Estimated by a model fitted to DFT

ML-predicted r²SCAN+rVV10 gives rutile-structured TiO2 (101) covered by Sb (0001) (remark: this method failed a lab check: a work of adhesion's change between two substrates) a work of separation of 0.3 J/m².

ML-predicted r²SCAN+rVV10 predicts that Co2B (110) [I4/mcm] deposited on YGa2 (11-20) [P6/mmm] has a work of separation of 4.03 J/m².

ML-predicted r²SCAN+rVV10 gives R-3m LaCuO2(01-12) on P63mc ZnS(10-10) a work of separation of 0.81 J/m².

ML-predicted r²SCAN+rVV10 gives K2O (111) [Fm-3m] deposited on Ba2Bi2O5 (10-1) [P21/c] a work of separation of 0.58 J/m².

ML-predicted r²SCAN+rVV10 predicts that W (110) [Im-3m] deposited on Tb (10-10) [P63/mmc] has a work of separation of 3.35 J/m².

ML-predicted r²SCAN+rVV10 predicts that SrMg2N2 (0001) [P-3m1] deposited on BiOF (001) [P4/nmm] has a work of separation of 0.75 J/m².

ML-predicted r²SCAN+rVV10 gives Sc(0001) on TaC(001) (rock salt structure) (remark: this method has passed no lab check, and failed one on pairs that react) a work of separation of 3.14 J/m².

ML-predicted r²SCAN+rVV10 gives Fd-3m LuIr2(110) on P2/c InTaO4(110) (remark: this method failed a lab check: work of separation) a work of separation of 2.71 J/m².

ML-predicted r²SCAN+rVV10 gives GaGeTe (0001) [R-3m] deposited on YSF (0001) [P63/mmc] a work of separation of 0.33 J/m².

ML-predicted r²SCAN+rVV10 gives AlTi4N3 (0001) [P63/mmc] deposited on ZrTe5 (010) [Cmcm] a work of separation of 2.12 J/m².

ML-predicted r²SCAN+rVV10 gives CoSi (110) covered by Ta (110) (remark: this method has passed no lab check, and failed one on pairs that react) a work of separation of 4.2 J/m².

ML-predicted r²SCAN+rVV10 gives P-3m1 TiSe2(0001) on I41md NbAs(101) a work of separation of 0.76 J/m².

ML-predicted r²SCAN+rVV10 gives TmAu (100) [Pm-3m] deposited on Ta5Ge3 (110) [I4/mcm] a work of separation of 3.5 J/m².

ML-predicted r²SCAN+rVV10 gives NdHg (110) [Pm-3m] deposited on W (110) [Im-3m] a work of separation of 2.99 J/m².

ML-predicted r²SCAN+rVV10 gives YGa2 (0001) [P6/mmm] deposited on Ti2Se (100) [Pnnm] a work of separation of 2.61 J/m².

ML-predicted r²SCAN+rVV10 gives TaB2 (10-11) [P6/mmm] deposited on RbI (110) [Fm-3m] (remark: this method failed a lab check: work of separation) a work of separation of 0.46 J/m².

ML-predicted r²SCAN+rVV10 gives CaZnF4 (001) [I41/a] deposited on KBrO3 (11-20) [R3m] a work of separation of 0.61 J/m².

ML-predicted r²SCAN+rVV10 gives HfTe2 (0001) [P-3m1] deposited on TlInSe2 (100) [I4/mcm] (remark: this method failed a lab check: work of separation) a work of separation of 0.24 J/m².

ML-predicted r²SCAN+rVV10 predicts that ZrSiO4 (100) covered by RuAl (110) (remark: this method failed a lab check: a work of adhesion's change between two substrates) has a work of separation of 1.08 J/m².

ML-predicted r²SCAN+rVV10 predicts that Bi12GeO20 (110) [I23] deposited on RbI (110) [Fm-3m] has a work of separation of 0.54 J/m².

ML-predicted r²SCAN+rVV10 gives Ta2B (101) [I4/mcm] deposited on Gd2BiO2 (101) [I4/mmm] a work of separation of 2.57 J/m².

ML-predicted r²SCAN+rVV10 predicts that I4/mcm CuAl2(101) on P42/mnm TiO2(100) (remark: this method failed a lab check: work of separation) has a work of separation of 1.28 J/m².

ML-predicted r²SCAN+rVV10 predicts that NbIr (110) [P4/mmm] deposited on Yb (111) [Fm-3m] has a work of separation of 2.84 J/m².

ML-predicted r²SCAN+rVV10 gives Sn(100) on Si-ended Mo3Si(110) (A15 structure) (remark: this method has passed no lab check, and failed one on pairs that react) a work of separation of 1.48 J/m².